Estimated by a model fitted to DFT

compound	theory	remark	result
cubic YIr2(111)/rhombohedral Ba3Nb2O8(0001) interface	ML-r2SCAN+rVV10	this method failed a lab check: work of separation	interface separation energy 1.21 J/m²
hexagonal Pt2B(0001)/B20 PdGa(111) interface	ML-r2SCAN+rVV10	-	interface separation energy 3.23 J/m²
fcc Cu(100)/SiO2(001) [I-42d] interface	ML-r2SCAN+rVV10	this method failed a lab check: work of separation	interface separation energy 1.62 J/m²
cubic HoTl(111)/cubic Ir(110) interface	ML-r2SCAN+rVV10	-	interface separation energy 4.46 J/m²
trigonal TiTe2(0001)/orthorhombic Nb5B6(010) interface	ML-r2SCAN+rVV10	-	interface separation energy 2.14 J/m²
rock salt-type CaO(110) covered by Sc(0001)	ML-r2SCAN+rVV10	this method failed a lab check: a work of adhesion's change between two substrates	work of interfacial separation per unit area 1.86 J/m²
hexagonal SrAs(10-10)/monoclinic BaBiO3(10-1) interface	ML-r2SCAN+rVV10	-	interface separation energy 2.09 J/m²
orthorhombic V2B3(010)/cubic CsH(100) interface	ML-r2SCAN+rVV10	this method failed a lab check: work of separation	interface separation energy 0.84 J/m²
cubic Li2Te(110)/orthorhombic BeSiN2(010) interface	ML-r2SCAN+rVV10	-	interface separation energy 0.73 J/m²
hexagonal Ta3AlC2(0001)/tetragonal AgInSe2(103) interface	ML-r2SCAN+rVV10	this method failed a lab check: work of separation	interface separation energy 2.74 J/m²
Pd(001) on SrF2(111) (fluorite structure)	ML-r2SCAN+rVV10	this method failed a lab check: a work of adhesion's change between two substrates	work of interfacial separation per unit area 0.62 J/m²
hexagonal Dy(10-10)/L21 Co2FeAl(110) interface	ML-r2SCAN+rVV10	-	interface separation energy 3.08 J/m²
Ta-ended TaN(0001) (tungsten carbide type) covered by Mo(110)	ML-r2SCAN+rVV10	this method has passed no lab check, and failed one on pairs that react	work of interfacial separation per unit area 6.48 J/m²
tetragonal K2PtCl4(201)/cubic Cs2PtCl6(100) interface	ML-r2SCAN+rVV10	-	interface separation energy 0.27 J/m²
P63/mmc NiSb(10-11) on Cmcm HfGe2(010)	ML-r2SCAN+rVV10	-	interface separation energy 2.74 J/m²
δ-NbN(100)/cubic ScS(100) interface	ML-r2SCAN+rVV10	-	interface separation energy 0.95 J/m²
cubic Fe(110)/tetragonal TaO2(110) interface	ML-r2SCAN+rVV10	-	interface separation energy 2.31 J/m²
P-6m2 NbN(10-10) on Fm-3m Au(111)	ML-r2SCAN+rVV10	-	interface separation energy 1.42 J/m²
orthorhombic Ru5Si3(010)/tetragonal CoSn2(100) interface	ML-r2SCAN+rVV10	-	interface separation energy 2.47 J/m²
R-3c InF3(01-12) on Pca21 HfO2(210)	ML-r2SCAN+rVV10	-	interface separation energy 1.52 J/m²
Fm-3m Co(111) on R-3m B6P(01-12)	ML-r2SCAN+rVV10	this method failed a lab check: work of separation	interface separation energy 3.49 J/m²
hexagonal Pm(0001)/fcc Ni(111) interface	ML-r2SCAN+rVV10	-	interface separation energy 3.61 J/m²
ZrO2-ended cubic perovskite-type BaZrO3(001) covered by RuAl(110)	ML-r2SCAN+rVV10	this method failed a lab check: a work of adhesion's change between two substrates	work of interfacial separation per unit area 1.51 J/m²
B-ended rhombohedral MoB2-type MoB2(0001) covered by Be(0001)	ML-r2SCAN+rVV10	this method has passed no lab check, and failed one on pairs that react	work of interfacial separation per unit area 2.92 J/m²
rock-salt LaBi(100)/tetragonal Ca4Sb2O(001) interface	ML-r2SCAN+rVV10	this method failed a lab check: work of separation	interface separation energy 1.09 J/m²
tetragonal V3B2(100)/cubic Na2S(110) interface	ML-r2SCAN+rVV10	this method failed a lab check: work of separation	interface separation energy 1.45 J/m²
hexagonal MnAs(10-10)/cubic Si(100) interface	ML-r2SCAN+rVV10	this method failed a lab check: work of separation	interface separation energy 1.92 J/m²
Pm-3m PdCu3(110) on Pnma YF3(010)	ML-r2SCAN+rVV10	this method failed a lab check: work of separation	interface separation energy 0.51 J/m²
AlB2-type YSi2(10-10)/cubic LaS(100) interface	ML-r2SCAN+rVV10	-	interface separation energy 1.53 J/m²
trigonal Er2O2Se(0001)/orthorhombic BaPdS2(110) interface	ML-r2SCAN+rVV10	-	interface separation energy 0.45 J/m²
cubic ZnS(111)A/rhombohedral RbPrSe2(0001) interface	ML-r2SCAN+rVV10	-	interface separation energy 0.23 J/m²
Pm-3n V3Sb(100) on Fm-3m CoSi2(110)	ML-r2SCAN+rVV10	-	interface separation energy 3.64 J/m²